Machine-learning estimates for materials that may not exist (not calculations):

* Pr2V2AsPBr4 (No. 122): ML-HSE (remark: 4f levels left out) predicted electronic band gap 1.32 eV
* a-Ge12Si32Te56: ML-HSE (remark: a learned potential made the glass) predicted energy gap excluding band tails 1.65 eV
* Zn2HfO4 (No. 55), vacancy-mediated Zn self-diffusion, ion charge: 2, path: the easiest: ML-r2SCAN on a learned potential's paths E_mig 0.42 eV
* hexagonal PtSb (10-11) contact on orthorhombic Y3GaO6 (110): ML-r2SCAN+rVV10 with HSE06 band edges (remark: this method failed a lab check) electron injection barrier 2.56 eV
* AgMg2InTe4 (No. 121), substitutional Gd on the Mg site (Gd_Mg), growth conditions giving the lowest defect formation energy: ML-r2SCAN+rVV10 with HSE06 band edges (remark: further charges may be stable) defect formation energy with EF halfway between the VBM and CBM 1.13 eV
* Cs3Gd(PO4)2 (No. 4): ML-r²SCAN (remark: without LO-TO splitting) top zone-centre optical mode 1101 cm^-1
* MgCo4Si6 (Cmce): ML-r²SCAN intraband plasma frequency 3.17 eV
* ordered WSe0.5S1.5 (No. 156), at 300 kelvin: ML-r2SCAN+rVV10 κ_lat without phonon-isotope scattering 102 W m-1 K-1
* Na2BiSbSe4 (No. 14), Na vacancy (V_Na): ML-r2SCAN+rVV10 with HSE06 band edges (remark: further charges may be stable) (-1/0) defect level above the top of the valence band 0.05 eV
* amorphous 66Y2O3·34P2O5: ML-r2SCAN+rVV10 (remark: a learned potential made the glass) energy of formation from the elements -3.45 eV atom⁻¹
* HgMgTe (62.5% Hg)/InAlAs (43.75% In) (substrate: AlSb(110)): ML-HSE06 + spin-orbit coupling (remark: this method failed a lab check) conduction band lineup (In0.4375Al0.5625As measured from Hg0.625Mg0.375Te) -0.21 eV
* SrAgIrF6 (No. 163), F self-interstitial (F_i): ML-HSE (remark: further charges may be stable) (0/+1) defect level above the top of the valence band 0.36 eV
* Fe2Ge(100) slab (No. 198): ML-GGA-PBEsol workfunction 4.52 eV
* K2NaScO3 (No. 67): ML-r²SCAN formation energy per atom -2.30 eV atom⁻¹
* InGaAs (50% In)/GaAsSb (56.25% Sb) (substrate: ZnSe(001)): ML-HSE06 + spin-orbit coupling (remark: this method failed a lab check) conduction band lineup (GaAs0.4375Sb0.5625 measured from In0.5Ga0.5As) 0.57 eV
* C (No. 194), isolated Ga impurity: ML-r2SCAN+rVV10 solution energy relative to the elemental solute 6.91 eV
* Ba8Zn(101) slab (No. 69): ML-r²SCAN workfunction 2.36 eV
* Pd(111) on LaInO3(010) (orthorhombic perovskite structure): ML-r2SCAN+rVV10 with HSE06 band edges electron injection barrier 2.51 eV
* amorphous Na24As15Sb22Te39: ML-r2SCAN with HSE06's shift (remark: a learned potential made the glass; this method failed a lab check) predicted E_Tauc 0.92 eV
* Mg8RuGa2(31-1) slab (No. 12): ML-r²SCAN surface energy 0.85 J/m2
* Sr2MnInO5 (No. 14), at 300 kelvin: ML-r2SCAN+U κ_lat without phonon-isotope scattering 2.70 W m-1 K-1
* In (No. 194), isolated Co impurity: ML-r²SCAN solution energy relative to the elemental solute 1.53 eV
* orthorhombic Si2CN4 (100) covered by face-centered cubic Ag (110): ML-r2SCAN+rVV10 (remark: this method failed a lab check) ideal work of separation 0.96 J/m2
* a-Ga12Ge12S76: ML-r2SCAN+D3 (remark: a learned potential made the glass) form. energy -0.23 eV atom⁻¹